Task: estimate the ML-r²SCAN+rVV10 result for pyrochlore-type La2Zr2O7(110) with a rhombohedral MgTiO3(10-14) overlayer (remark: this method failed a lab check).
Answer: work of separation per unit area 1.0 J m⁻²

Task: estimate the ML-HSE06 result for BaMgPuSe3 (R3m, No. 160).
Answer: predicted E_g 0.1 eV